ML-r2SCAN meta-GGA gives Au5Al2Sn2 [#2] a predicted VBM–CBM gap of 0.00 eV.

ML-r2SCAN meta-GGA predicts that LiBe3BiF10 [C2/c] has an electron effective mass of 3.7 mₑ.

ML-HSE06 hybrid DFT gives TlNa3Br6At2 [#12] a predicted VBM–CBM gap of 1.40 eV.

ML-r2SCAN+rVV10 with HSE06 band edges predicts that N substituting for S in Rb2Zn2ThSeS4 [#15] (in the growth that favours it most) (remark: further charges may be stable) has a formation energy with the Fermi level at midgap of 1.63 eV.

ML-r2SCAN+rVV10 with HSE06 band edges gives tetragonal NbO2(101) grown on SnSe(100) (Pnma) a valence band discontinuity ΔE_v (positive if higher in NbO2) of -0.31 eV.

ML-r2SCAN+rVV10 predicts that Rh4SSbAs2 [#6] has a bulk modulus B of 164 GPa.

ML-r2SCAN meta-GGA gives Y3Tl on amorphous Al2O3 with 7 O/nm² between them (remark: a learned potential made the glass) a work of separation W_sep without relaxation of 3.05 J m-2.

ML-r2SCAN meta-GGA gives HoTi3B2 [#191] a room-temperature resistivity of 44.9 μΩ-cm.